Estimated by a model fitted to DFT

Within ML-predicted HSE06, Ag on In's site next to In on O's site in InGaZnO4 in P2/m (an ordered alloy) (remark: shallow levels aren't counted) is found to have an E_c − ε(4+/3+) of 2.66 eV.

A Cr interstitial defect complexed with substitutional Zn on the Mg site in magnesium oxide MgO was studied in ML-HSE06 (remark: shallow levels aren't counted), where its E_c − ε(0/1-) equals 0.46 eV.

Substitutional La on the Ga site complexed with substitutional Cu on the Ga site in gallium arsenide GaAs was studied in ML-estimated HSE06 (remark: shallow levels aren't counted), where its E_c − ε(0/1-) equals 1.1 eV.

Within surrogate HSE06, O on Hf's site next to a vacancy of Hf in HfZrO4 in Pc (an ordered alloy) (remark: shallow levels aren't counted) is found to have an E_c − ε(6-/8-) of 0.89 eV.

P on O's site next to interstitial Li in monoclinic HfO2 in P21/c was studied in ML-predicted HSE06 (remark: shallow levels aren't counted), where its E_c − ε(0/2-) equals 0.16 eV.

Within ML-HSE06, substitutional Ta on the La site complexed with substitutional S on the O site in rhombohedral LaAlO3 in R-3c, no. 167 (remark: shallow levels aren't counted) is found to have an E_c − ε(8+/6+) of 5.04 eV.

Substitutional Mg on the B site complexed with substitutional Cd on the B site in h-BN in P63/mmc, no. 194 was studied in ML-predicted HSE06 (remark: shallow levels aren't counted), where its E_c − ε(0/1-) equals 3.44 eV.

Substitutional Mn on the Zn site complexed with substitutional Ca on the Zn site in zinc oxide ZnO was studied in ML-predicted HSE06 (remark: shallow levels aren't counted), where its E_c − ε(2+/1+) equals 2.31 eV.

Substitutional Li on the Al site complexed with substitutional Be on the Al site in theta-Al2O3 was studied in surrogate HSE06 (remark: shallow levels aren't counted), where its E_c − ε(0/1-) equals 5.42 eV.